Approximate values from a learned model for materials that may not exist (not calculations):

| formula | theory | remark | rigid work of separation [J/m2] |
|---|---|---|---|
| Rh3Co/HfSiO4 stack | ML-r²SCAN | a learned potential made the glass | 0.97 |